Surrogate-model predictions

the rock salt-type NaF (001)/Ir (111) interface was studied in ML-estimated r²SCAN+rVV10 (remark: this method failed a lab check: a work of adhesion's change between two substrates), where its work of separation equals 0.48 J/m².